Rough figures, taken from calculations and perturbed at random.

At the approximate r2SCAN level, the energy of segregation from the germanium interior to the interface for C in place of Ge at the interface of GaAs on Ge(001) (0.78×10¹⁴ per cm²) is about -0.4 eV.
For reference, the approximate r2SCAN impurity-vacancy binding energy (positive for attraction) for v_Ru-mediated Ag_Ru diffusion in Ru is 0.43 eV.
Estimated conduction band offset (BiOBr relative to GeS) for a BiOBr/GeS van der Waals heterostructure (approximate r2SCAN+rVV10 with HSE06 band edges): -1.32 eV.
Our approximate HSE06 estimate of the association energy (positive if bound) for neutral pair from neutral constituents for the Si_Hf-v_O associate in ordered Hf₀.₅Zr₀.₅O₂ (Pc, alloy in an ordered configuration) is about 0.99 eV.
If approximate r2SCAN is used for the F_O-v_Y associate in C-type Y₂O₃, the resulting metastable (-/2-) double acceptor level above the valence band is about 0.7 eV.
Q: What is the approximate HSE06 association energy (positive if bound) for neutral pair from neutral constituents for the Al_Zr-Fᵢ associate in monoclinic ZrO₂ (remark: Al_Zr–F_i(0) can rearrange into a lower defect; Al_Zr–F_i can rearrange into a lower defect; the host may rearrange around F_i(0); F_i can rearrange into a lower defect)? A: 1.98 eV.
In the approximate HSE06 description of a substitutional Be impurity (Ga or In site) at the In₀.₂₅Ga₀.₇₅As/GaAs(001) interface (1.56×10¹⁴/cm²), the interface segregation energy with respect to a bulk-like site in In₀.₂₅Ga₀.₇₅As is 0.04 eV.
The table lists the approximate HSE06 + SOC conduction band offset (In₀.₆₂₅Al₀.₃₁₂₅Ga₀.₀₆₂₅As relative to GaAs₀.₆₈₇₅Sb₀.₃₁₂₅) for GaAs0.6875Sb0.3125/In0.625Al0.3125Ga0.0625As on In0.875Al0.125P(001) as about -0.1 eV.
We report the approximate HSE06 association energy (positive if bound) for Al_Ga× + Zn_Ga′ → (Al_Ga–Zn_Ga)′ for the Al_Ga-Zn_Ga associate in GaN as about -0.27 eV.
Result for a crystalline TaTi gate on a-Al₂O₃, interfacial oxygen 4.5 nm⁻² (remark: a learned potential made the glass), approximate r2SCAN level, W_sep (unrelaxed): about 2.41 J m⁻².
